Rough figures, taken from calculations and perturbed at random

{"compound": "SiC", "system": "interstitial Au atoms carrying total charge -1, 4H", "method": "approximate r2SCAN", "rate-limiting migration barrier (within the (0 0 1) plane) [eV]": 1.35}
{"compound": "monoclinic HfO2", "system": "nearest-neighbor pair of substitutional lanthanum on the hafnium sublattice and indium on the hafnium site", "method": "approximate HSE06", "remark": "the host may rearrange around In_Hf–La_Hf(0)", "pair binding energy (In_Hf(0) + La_Hf(0) → In_Hf–La_Hf(0)) [eV]": 1.07}
{"compound": "wurtzite GaN", "system": "carbon at a nitrogen site", "method": "approximate HSE06", "+1/0 level, VBM-referenced [eV]": 0.31}